- Ag2PdCaBr6 (silver palladium calcium bromide) [R3, no. 146]: ML-r2SCAN r2SCAN gap without the coupling 1.07 eV
- CsIO2 [P3121, no. 152]: ML-r2SCAN r2SCAN gap without the coupling 2.60 eV
- Sr2MgH6 (strontium magnesium hydride) [P-3m1, no. 164]: ML-r2SCAN r2SCAN gap without the coupling 3.24 eV
- CsKSiSeS2 [C2/m]: ML-r2SCAN r2SCAN gap without the coupling 2.99 eV
- TlRbSr2Br6 [R3]: ML-r2SCAN r2SCAN gap without the coupling 4.59 eV
- Ca3As2O7 [Cmc21, no. 36]: ML-r2SCAN r2SCAN gap without the coupling 2.25 eV
- Rb2SrSnI6 (rubidium strontium tin iodide) [P21/c, no. 14]: ML-r2SCAN r2SCAN gap without the coupling 3.24 eV
- Rb2US4 (rubidium uranium sulfide) [I4/mmm, no. 139]: ML-r2SCAN r2SCAN gap without the coupling 0.60 eV